{"formula": "Ti2Al3V6Co4", "sg": "Amm2", "xc": "ML-r²SCAN", "heat of formation [eV atom⁻¹]": -0.26}